Machine-learning estimates for possibly hypothetical materials (not first-principles results)

formula & symmetry & case & theory & remark & result \\
\hline
Ba2SrCaO4 & Pm-3m & - & ML-r2SCAN0 & without LO-TO splitting & top zone-centre optical mode 333 cm-1 \\
a-SiO$_2$/a-HfO$_2$ (oxide layer: 75% Zr + 25% Ba) & - & - & ML-r2SCAN & a learned potential made the glass; this method failed a lab check; the HfO2 is largely crystalline & ΔV$_T$ -0.530 V \\
Mg$_4$O$_{16}$PtSe$_3$Sn$_{12}$ & P-43m & - & ML-r2SCAN+rVV10 & - & ΔE$_f$ -1.63 eV atom⁻¹ \\
CInMn$_3$ (001) & Pm-3m & - & an ML model of the study of adsorption in HSE06+D4 (starting from r2SCAN's structures) & - & sulfur adsorption energy E$_{ads}$ at the HSE06-D4 level -2.16 eV \\
Cd(0001) deposited on CuAlO$_2$(01−12) & - & - & ML-r2SCAN+rVV10 & this method failed a lab check & work of separation (WoS) 0.65 J m-2 \\
Hf$_2$Na$_2$OSb$_2$ & I4/mmm & - & ML-r2SCAN & - & ΔE$_f$ -1.22 eV atom⁻¹ \\
amorphous Al74Hf20Ta6 oxide & - & - & ML-r2SCAN with HSE06's shift & a learned potential made the glass; this method failed a lab check & estimated E$_g$ (Tauc) 5.40 eV \\
amorphous In38Zr31Al25Sr6 oxynitride with 46% N & - & - & ML-r2SCAN & a learned potential made the glass & static dielectric constant 19.6 \\
O$_7$P$_3$ (210) & Pnma & - & ML-r2SCAN & - & VBM depth below vacuum 8.25 eV \\
PtGe$_2$–GaN(10-10) interface & - & - & ML-r2SCAN & - & energy per unit interface area 1.40 J m-2 \\
a-HfO$_2$–largely disordered NiZr interface, interfacial oxygen 7 nm⁻² & - & - & ML-r2SCAN & a learned potential made the glass; this method failed a lab check & EWF 3.73 eV \\
Ba0.5Pb0.5ZrO3/NaSbO3 on SrTiO3(001) & - & - & an ML model of a dielectric-dependent hybrid with spin–orbit coupling & this method failed a lab check & valence band offset (Ba$_{0.5}$Pb$_{0.5}$ZrO$_3$ relative to NaSbO$_3$) 1.54 eV \\
CsS$_3$ScZn & Cmcm & Sc on the Cs site (Sc$_{\mathrm{Cs}}$) & ML-HSE06 & further charges may be stable & charge-state transition level (0/-) referenced to the VBM 2.78 eV \\
hexagonal Ba$_4$Ta$_2$O$_9$(0001) contacted by trigonal Ta$_2$C(0001) & - & - & ML-r2SCAN+rVV10 with HSE06 band edges & this method failed a lab check & electron injection barrier 4.73 eV \\
quadruple perovskite Cu$_3$O$_{12}$Ru$_4$Sr & - & pair of Cu_Sr and Sr_Cu antisite defects, charge: 0 & ML-r2SCAN & - & E$_f$ (close antisite pair) 2.85 eV \\
As$_3$O$_4$PY$_8$ & R-3m & - & ML-r2SCAN+rVV10 & - & plasma frequency ω$_p$ 3.32 eV \\
SmZn2Cu2Cr & Cmmm & (110) surface & ML-r2SCAN & - & DFT-r2SCAN H$_2$O adsorption energy -0.89 eV \\
AgCdMgS$_4$Tl & I-4 & - & ML-r2SCAN & - & ΔE$_f$ -0.73 eV atom⁻¹ \\
Co$_2$LaZn & Pmma & - & ML-r2SCAN & - & estimated bandgap energy 0.00 eV \\
B$_2$Ba$_2$Be$_2$O$_7$ & P-6c2 & substitutional Tb impurity at the Ba site (Tb$_{\mathrm{Ba}}$), at the chemical potential limit most favorable to the defect & ML-r2SCAN with HSE06 band edges & further charges may be stable & defect formation energy E^f for a mid-gap Fermi level 0.40 eV \\
RbCrUO6 & P21/c & - & ML-r2SCAN+U & - & electron band mass 18.0 mₑ \\
Hf$_3$In$_2$ & P4/mbm & - & ML-r2SCAN & - & estimated bandgap energy 0.00 eV \\
PdSn on Si(111), with segregated Sb & - & - & ML-r2SCAN with HSE06 band edges & this method failed a lab check & electron injection barrier 0.47 eV \\
Cu2GeS3 & Pnma & (010) surface & ML-r2SCAN & - & surface energy γ 0.31 J m-2 \\
Ga$_{0.8125}$In$_{0.1875}$As/Al$_{0.875}$In$_{0.125}$As heterojunction grown on GaAs(001) & - & - & ML-HSE06 with spin–orbit coupling & this method failed a lab check & valence band offset (In$_{0.1875}$Ga$_{0.8125}$As relative to In$_{0.125}$Al$_{0.875}$As) 0.51 eV \\
CdNb$_3$ (100) & Pm-3n & - & ML-RPBE & - & energy of hydrogen adsorption with the revised Perdew–Burke–Ernzerhof (RPBE) functional -0.79 eV \\
IrSn on ZnO(000-1) & - & - & ML-r2SCAN & - & energy per unit interface area 1.10 J m-2 \\
Be$_3$CdHgSe$_5$ & C222$_1$ & - & ML-r2SCAN & - & r2SCAN electronic dielectric constant 6.65 \\
CeRb$_2$Te$_3$ & C2/m & - & ML-r2SCAN+rVV10 and PBEsol & - & ε$_∞$ 7.90 \\
Bi$_2$K$_3$O$_{12}$P$_3$ & C2/c & - & ML-r2SCAN & - & electron band mass 1.89 mₑ \\
Al$_2$Cu$_9$Zn (100) & P4/mmm & - & an ML model of the study of adsorption in HSE06+D4 (starting from r2SCAN+rVV10's structures) & - & hydrogen adsorption energy E$_{ads}$ at the HSE06-D4 level -0.46 eV \\
Ga$_{0.75}$In$_{0.25}$As/AlSb$_{0.0625}$As$_{0.9375}$ heterojunction grown on GaAs(001) & - & - & ML-HSE06 with spin–orbit coupling & this method failed a lab check & conduction band offset (AlAs$_{0.9375}$Sb$_{0.0625}$ relative to In$_{0.25}$Ga$_{0.75}$As) 0.32 eV \\